# Predictions of a model fitted to DFT

## glassy As0.14Te0.27S0.59
ML-r2SCAN+rVV10 results
remark: a learned potential made the glass
density ρ: 3.66 g/cm^3

## wurtz-stannite Li2CdSiS4
ML-r2SCANh results
static relative permittivity: 7.1

## ZrV4O12 (R-3)
ML-HSE06 results
predicted band gap: 3.82 eV

## La5Ir2 (C2/c), (111)-oriented surface
ML-r2SCAN results
E_surf: 0.83 J/m²